Surrogate-model predictions (not first-principles results)

| Compound | Symmetry | System | Functional | E_f [eV] |
|---|---|---|---|---|
| trizinc dinitride | Ia-3, #206 | V_Zn⁰, Zn-rich | ML-r2SCAN | 2.20 |
| lead tetroxide | C2/m, #12 | V_O⁰, O-rich | ML-HSE06+D3 | 1.73 |
| CrLi₈O₆ | P6₃cm, #185 | V_Li⁰, Li-rich | ML-r2SCAN | 2.88 |
| MnNaK₂O₄ | Fddd, #70 | V_O⁰, O-rich | ML-r2SCAN+U | 3.59 |
| CsTcO₄NCl | P2₁2₁2₁, #19 | V_O⁰, O-rich | ML-r2SCAN | 1.59 |
| Zr4InSnN2 | P-6m2 | neutral N vacancy, N-rich | ML-r2SCAN | 4.19 |
| TiZr₃O | Cmcm, #63 | V_Ti⁰, Ti-rich | ML-r2SCAN | 2.27 |
| gallium(III) phosphide | F-43m, #216 | V_P⁰, P-rich | ML-r2SCAN | 4.21 |
| YNaSe₂ | R-3m, #166 | V_Se⁰, Se-rich | ML-r2SCAN | 4.93 |
| LaCaAsSe | R3m, #160 | V_Se⁰, Se-rich | ML-r2SCAN+rVV10 | 4.94 |
| AuY | Pm-3m, #221 | V_Y⁰, Y-rich | ML-r2SCAN | 2.00 |
| CZrO4 | I41md | neutral C vacancy, C-rich | ML-r2SCAN | 6.30 |